Estimated by a model fitted to DFT

1. MoSi2(110) on WB(001): estimated r2SCAN+rVV10 work of separation (WoS) 4.09 J m⁻²
2. CaMg2N2(10-11) on TbN(100): estimated r2SCAN+rVV10 work of separation (WoS) 1.47 J m⁻²
3. YB2(10-11) on HfSi(110): estimated r2SCAN+rVV10 work of separation (WoS) 2.67 J m⁻²
4. ZrB2(10-11) on V3B4(001): estimated r2SCAN+rVV10 work of separation (WoS) 4.39 J m⁻²
5. P4/mbm Mo3B2(110) on Pa-3 ZnSe2(110): estimated r2SCAN+rVV10 (remark: this method failed a lab check: work of separation) work of separation (WoS) 3.44 J m⁻²
6. La2O2Se(0001) on Na2Se(111): estimated r2SCAN+rVV10 work of separation (WoS) 0.38 J m⁻²
7. P-3m1 TiSe2(0001) on Pm-3m ThTe(110): estimated r2SCAN+rVV10 work of separation (WoS) 1.56 J m⁻²
8. LaRh(010) on Re(10-10): estimated r2SCAN+rVV10 work of separation (WoS) 2.93 J m⁻²
9. Ta5Si3(110) on NbRh3(100): estimated r2SCAN+rVV10 work of separation (WoS) 5.2 J m⁻²
10. CoPt(100) on MoC(11-20): estimated r2SCAN+rVV10 work of separation (WoS) 3.92 J m⁻²
11. TiIr3(100) on Pm(0001): estimated r2SCAN+rVV10 work of separation (WoS) 4.19 J m⁻²
12. Dy(10-10) on Nb(100): estimated r2SCAN+rVV10 work of separation (WoS) 2.85 J m⁻²
13. P-3m1 TiSe2(0001) on Fd-3m LaRu2(111): estimated r2SCAN+rVV10 work of separation (WoS) 1.89 J m⁻²
14. Cr(110)/CoSi(001) (FeSi type): estimated r2SCAN+rVV10 (remark: this method has passed no lab check, and failed one on pairs that react) interfacial cleavage energy 4.09 J m⁻²
15. Pb(111) on RuGa2(001): estimated r2SCAN+rVV10 (remark: this method failed a lab check: work of separation) work of separation (WoS) 1.73 J m⁻²
16. Mo3Ga(111) on RbLuO2(0001): estimated r2SCAN+rVV10 (remark: this method failed a lab check: work of separation) work of separation (WoS) 0.52 J m⁻²